# Approximate values from a learned model for materials that may not exist (not first-principles results)

Crystal	Functional	Work of separation without relaxation [J/m²]
monolayer MoSi2N4 on NiSi2(110)	ML-r2SCAN+rVV10	0.34
PdSe<sub>2</sub> monolayer in contact with Al(111)	ML-r2SCAN+rVV10	2.28
InSe monolayer in contact with Ti(10-10)	ML-r2SCAN+rVV10	5.31
WSi<sub>2</sub>N<sub>4</sub> monolayer in contact with Cu(111)	ML-r2SCAN+rVV10	0.45
BiOI monolayer in contact with Fe(100)	ML-r2SCAN+rVV10	0.74
monolayer GaTe on Bi(0001)	ML-r2SCAN+rVV10	0.23
BiOBr monolayer in contact with TaS<sub>2</sub>	ML-r2SCAN+rVV10	0.23
WSSe monolayer (Se side down) in contact with Tl(10-10)	ML-r2SCAN+rVV10	0.37
arsenene monolayer in contact with TaN(110)	ML-r2SCAN+rVV10	3.05
GaTe monolayer in contact with MoSi<sub>2</sub>(110)	ML-r2SCAN+rVV10	0.81
monolayer GaTe on TaN(100)	ML-r2SCAN+rVV10	1.34
MoTe<sub>2</sub> monolayer in contact with Au(100)	ML-r2SCAN+rVV10	0.86
monolayer GeS on Al(111)	ML-r2SCAN+rVV10	0.58
MoS<sub>2</sub> monolayer in contact with Pd(100)	ML-r2SCAN+rVV10	1.66
MoSe<sub>2</sub> monolayer in contact with HfN(100)	ML-r2SCAN+rVV10	1.35
SnO monolayer in contact with Ni(100)	ML-r2SCAN+rVV10	2.00